Throughout this document, values are a machine-learned model's estimates of what the named functional would produce, not calculations or measurements. Some random noise has been added.

For a system consisting of ZrSiO4 (I41/amd) containing Ca on the Si sublattice and F occupying one O site as nearest neighbours (remark: all defects neutral), the ML-HSE06 binding energy is 6.5 eV.
Note that the ML-HSE06 defect-defect binding energy for one Au atom in an interstitial position and P substituting for O on neighbouring sites in rutile GeO2 (remark: all defects neutral) is 1.43 eV.
The entry for the Ru_i defect and substitutional Si on the O site in adjacent positions in the anatase TiO2 lattice records the ML-HSE06 binding energy (energy released when two neutral defects form a neutral pair) as 3.0 eV.
The predicted neutral complex binding energy for Ge at a site normally held by B paired with Al at an interstitial site at nearest-neighbour distance in BN (F-43m), using ML-HSE06, is 0.4 eV.
The neutral-pair binding energy (positive when the pair is more stable than its separate neutral parts) for one Si atom in place of a host N atom adjacent to As substituting for N in wurtzite GaN, according to ML-HSE06, is about 0.95 eV.
Here the binding energy (cost of moving the two defects far apart, all species neutral) for a defect pair in 4H-SiC with the Br-on-C substitution next to Fe at an interstitial site is given by ML-HSE06 as 0.7 eV.
In ML-HSE06, the binding energy (drop in energy from two distant neutral defects to one neutral pair) associated with In substituting for W and O substituting for Se on neighbouring sites in monolayer WSe2 is 0.22 eV.
As for a single Cr interstitial as a nearest neighbour of one Zr atom in an interstitial position in SnO2 (P42/mnm) (remark: all defects neutral), the pairwise binding energy with ML-HSE06 comes out at 0.00 eV.
[ML-HSE06] The pair binding energy (energy of the isolated neutral defects minus that of the neutral pair) for Zn substituting for W and one Pd atom adsorbed on the sheet side by side in monolayer WSe2 is 2.8 eV.
Going by ML-HSE06, the pairwise binding energy for the Li interstitial paired with Li at an interstitial site at nearest-neighbour distance in Hf0.5Zr0.5O2 in hafnia's polar orthorhombic form, with Hf and Zr in alternate (001) planes (remark: all defects neutral) should be 0.9 eV.
ML-HSE06 predicts the binding energy (cost of moving the two defects far apart, all species neutral) for the Nb interstitial next to an extra vanadium atom between lattice sites in zinc-blende ZnS to be about 2.7 eV.
The short answer is that the ML-HSE06 binding energy for the Mg_La substitutional defect and Ge on the La sublattice in adjacent positions in the La2O3 lattice (remark: all defects neutral) is 3.8 eV.
The ML-HSE06 prediction for the pair stabilization energy (energy saved by combining two neutral defects into a neutral complex) of one Sc atom in an interstitial position with Se on the O sublattice as its nearest neighbour in θ-Al2O3 is about -0.54 eV.
